Estimates for ideal, clean interfaces

Nb3Al2C (110) deposited on LaMg (110) by surrogate r2SCAN+rVV10 → work of separation 2.7 J/m2
CuInSe2 (101) deposited on SrCN2 (11-20) by surrogate r2SCAN+rVV10 → work of separation 1.1 J/m2
NaNO3 (10-14) deposited on CaSe (100) by surrogate r2SCAN+rVV10 → work of separation 0.3 J/m2
WSi2 (110) deposited on Na2Te (111) by surrogate r2SCAN+rVV10 (remark: this method failed a lab check: work of separation) → work of separation 0.7 J/m2
HfRu (110) deposited on Rb2PbCl6 (110) by surrogate r2SCAN+rVV10 (remark: this method failed a lab check: work of separation) → work of separation 2.2 J/m2
PdCoO2 (0001) deposited on RuP2 (010) by surrogate r2SCAN+rVV10 (remark: this method failed a lab check: work of separation) → work of separation 4.4 J/m2
cubic GeTe (110) deposited on Ba2BiSbO6 (11-20) by surrogate r2SCAN+rVV10 → work of separation 0.6 J/m2
TiB (101) deposited on KLuS2 (10-11) by surrogate r2SCAN+rVV10 (remark: this method failed a lab check: work of separation) → work of separation 1.5 J/m2
Mg (0001) deposited on Be (10-10) by surrogate r2SCAN+rVV10 → work of separation 1.9 J/m2
Pm-3m ScRh3(111) on P63mc AlN(11-20) by surrogate r2SCAN+rVV10 (remark: this method failed a lab check: work of separation) → work of separation 2.6 J/m2
Pt (111)–LaGaO3 (100) interface by surrogate r2SCAN+rVV10 (remark: this method failed a lab check: a work of adhesion's change between two substrates) → work of separation 1.4 J/m2
Im-3m Ta(110) on P63/mmc VP(10-10) by surrogate r2SCAN+rVV10 → work of separation 4.3 J/m2
PdHg (111) deposited on ThSe2 (100) by surrogate r2SCAN+rVV10 (remark: this method failed a lab check: work of separation) → work of separation 1.2 J/m2
Fe3O4 (100) deposited on Au (100) by surrogate r2SCAN+rVV10 → work of separation 1.6 J/m2
ZnGeAs2 (110) deposited on Sr2Ta2O7 (010) by surrogate r2SCAN+rVV10 → work of separation 0.7 J/m2
NiAl (110) deposited on Re (10-10) by surrogate r2SCAN+rVV10 → work of separation 4.1 J/m2
Li (111) deposited on MgCu2 (111) by surrogate r2SCAN+rVV10 → work of separation 2.4 J/m2
Nb (110) deposited on Rb2Te (110) by surrogate r2SCAN+rVV10 (remark: this method failed a lab check: work of separation) → work of separation 0.8 J/m2
TiC (100) deposited on BaSe (100) by surrogate r2SCAN+rVV10 (remark: this method failed a lab check: work of separation) → work of separation 0.5 J/m2
R-3m MoB2(01-12) on Fm-3m LaS(100) by surrogate r2SCAN+rVV10 → work of separation 2 J/m2
V3B4 (110) deposited on AuSn4 (010) by surrogate r2SCAN+rVV10 → work of separation 2 J/m2
Ba2ZrO4 (001) deposited on InN (11-20) by surrogate r2SCAN+rVV10 → work of separation 1.7 J/m2
LaNi2 (111) deposited on InAs (111)A by surrogate r2SCAN+rVV10 (remark: this method failed a lab check: work of separation) → work of separation 2.5 J/m2
Mo3Al2C (110) deposited on CuAlSe2 (110) by surrogate r2SCAN+rVV10 (remark: this method failed a lab check: work of separation) → work of separation 1.9 J/m2
In (101) deposited on RuAs2 (010) by surrogate r2SCAN+rVV10 (remark: this method failed a lab check: work of separation) → work of separation 1.4 J/m2
V3B2 (100) deposited on Ba3V2O8 (01-15) by surrogate r2SCAN+rVV10 (remark: this method failed a lab check: work of separation) → work of separation 2.2 J/m2
Ti2AlC (0001) deposited on FeRh (110) by surrogate r2SCAN+rVV10 → work of separation 4.4 J/m2
ScSi (010) deposited on Cu2ZnGeTe4 (001) by surrogate r2SCAN+rVV10 (remark: this method failed a lab check: work of separation) → work of separation 1.8 J/m2
Cmcm YGe(010) on Fd-3m Si(111) by surrogate r2SCAN+rVV10 (remark: this method failed a lab check: work of separation) → work of separation 2.4 J/m2
Ni2Si (100) deposited on ScNbO4 (110) by surrogate r2SCAN+rVV10 (remark: this method failed a lab check: work of separation) → work of separation 1.2 J/m2
MgAu (110) deposited on Er (10-11) by surrogate r2SCAN+rVV10 → work of separation 2.3 J/m2
RuB2 (110) deposited on SiS2 (010) by surrogate r2SCAN+rVV10 (remark: this method failed a lab check: work of separation) → work of separation 0.6 J/m2